Throughout this document, values are a machine-learned model's estimates of what the named functional would produce, not calculations or measurements. Some random noise has been added.

With estimated r²SCAN, the relaxed work of adhesion for the tantalum(110)/hafnium oxide (001) (tetragonal zirconia structure) stack with a sheet density of 7.9e14 O atoms per cm² between the layers (remark: not checked against measurements) is 1.01 J m⁻².
The binding energy (positive if they attract) (between neutral defects) for the Pd(In)-C(In) associate in zinc blende indium phosphide (F-43m, no. 216), according to estimated HSE, is 0.5 eV.
In the estimated HSE description of the P-on-Se substitution immediately neighbouring an extra Mn atom on the monolayer in 1L tungsten diselenide, the defect-pair binding energy (all species neutral, positive for attraction) is 1.8 eV.
In the case of Fe on Ge's site next to Ni on Si's site in zinc-blende SiGe (F-43m, an ordered alloy), the binding energy for neutral pair from neutral constituents (> 0 is attractive) from estimated HSE is 0.5 eV.
Q: What is the estimated r²SCAN dopant segregation energy for Sn substituting for Ge at an interface site in the zinc/germanium(001) stack (remark: an idealized interface)? A: about -0.3 eV.
The table lists the estimated r²SCAN energy of segregation (dopant at the optimal interface site minus dopant in the semiconductor) for a substitutional Se atom in the interfacial region of niobium-germanium/silicon(001) (remark: an idealized interface) as -1.2 eV.
In estimated r²SCAN+rVV10, the separation energy per unit area (after relaxation, impurity kept on the side that minimizes the energy) associated with Sr-terminated strontium molybdate(IV) (001) (cubic perovskite structure) coated with antimony(0001), with a sheet density of 2.4e14 H atoms per cm² at the boundary (remark: this method has passed no lab check, and failed one on pairs that react) is 0.8 J m⁻².
Checked the estimated HSE binding energy (positive if bound) for neutral defects for the B_{Ge}–Li_{i} pair in zincblende SiGe (compositionally ordered alloy) and got 1.34 eV.
Q: What is the estimated r²SCAN best-site segregation energy for an extra Ru atom between lattice sites at an interface site in the dinickel boride/silicon(001) stack (remark: an idealized interface)? A: about -2.46 eV.
Estimated HSE pair binding energy for neutral defects (> 0 is attractive) for B in an interstitial position complexed with Au in an interstitial position in Si: 1.47 eV.
Using estimated r²SCAN, we find that the interfacial work of separation for a film of sodium(110) on B-terminated zirconium diboride (0001) (aluminium diboride structure) with 1.17 ML of Cl at the interface (remark: not checked against measurements) is about 1.02 J m⁻².
If estimated r²SCAN is used for a single Nb interstitial at the interface that silicon(110) forms with YCu₅ (remark: an idealized interface), the resulting interfacial dopant segregation energy is about -2.06 eV.
For the nearest-neighbour pair of a single Li adatom and P at a site normally held by Se in 1L molybdenum diselenide, the neutral complex binding energy at the estimated HSE level of theory is 2.5 eV.
For Sr on Zn's site next to interstitial Ni in zinc-blende ZnSe (F-43m), the binding energy of the complex for neutral pair from neutral constituents (> 0 is attractive) at the estimated HSE level of theory is about 0.7 eV.
